crystal	functional	specific interfacial energy [J/m^2]
ScPd2Ga on β-Ga2O3(100)	ML-r²SCAN	-1.73
MgIn on 4H-SiC(0001)	ML-r²SCAN	1.44
Re3B/GaAs(001) stack	ML-r²SCAN	1.96
W/CdZnTe2(110) stack	ML-r²SCAN	2.11
Ti5Si3/ZnO(000-1) stack	ML-r²SCAN	-2.13
CuAl/AlP(001) stack	ML-r²SCAN	1.19
Be/AlAs(001) stack	ML-r²SCAN	1.75
Ti2AlC/ZnO(0001) stack	ML-r²SCAN	-4.74
ZrC/H-terminated diamond(111) stack	ML-r²SCAN	0.77
Pd3Pb/InGaP2(001) stack	ML-r²SCAN	0.13
NiB/Ga2AsP(110) stack	ML-r²SCAN	0.96
Nb3Au on Ga2AsSb(001)	ML-r²SCAN	0.56
LuSi/AlAs(110) stack	ML-r²SCAN	0.06
PtSi/Ge(001) stack	ML-r²SCAN	0.66
FeGe on c-BN(001)	ML-r²SCAN	4.43
TaNi3/InGaAs2(001) stack	ML-r²SCAN	1.04